BaTcO₃ (space group #194) by ML-r²SCAN → vibrational free energy (600 K) -73 meV/atom
CuAlP₂Se₆ (space group #5) by ML-r2SCAN+rVV10 → vibrational free energy (600 K) -156 meV/atom
ScSb (space group Fm-3m) by ML-r2SCAN+rVV10 → vibrational free energy (600 K) -167 meV/atom
SrAl4Se7 (space group Pc) by ML-r2SCAN+rVV10 → vibrational free energy (600 K) -158 meV/atom
mullite-type LaMn₂O₅ by ML-r2SCAN+U → vibrational free energy (600 K) -34 meV/atom
SrCaTi₄Mn₃W₂O₁₉ (space group #5) by ML-r²SCAN → vibrational free energy (600 K) -47 meV/atom
BNbO₄ (space group #15) by ML-r²SCAN → vibrational free energy (600 K) 16 meV/atom
SrTiV2O8 (space group Pnma) by ML-r²SCAN → vibrational free energy (600 K) -44 meV/atom